Estimated by a model fitted to DFT

* cubic boron arsenide [F4̄3m], Hf_B–As_B complex: surrogate hybrid DFT (HSE06) (remark: shallow levels aren't counted) (2+/+) charge transition level above the VBM 0.77 eV
* alpha-quartz SiO2 [P3221], Se on O's site next to a vacancy of O: ML-predicted hybrid DFT (HSE06) (remark: shallow levels aren't counted) (-/2-) charge transition level above the VBM 7.73 eV
* c-silicon, Cuᵢ–Sb_Si complex: surrogate hybrid DFT (HSE06) (remark: shallow levels aren't counted) (2+/+) charge transition level above the VBM 0.63 eV
* wurtzite aluminum nitride [P6₃mc], complex of a vanadium interstitial and a H interstitial: ML-estimated hybrid DFT (HSE06) (remark: shallow levels aren't counted) (2+/+) charge transition level above the VBM 2.35 eV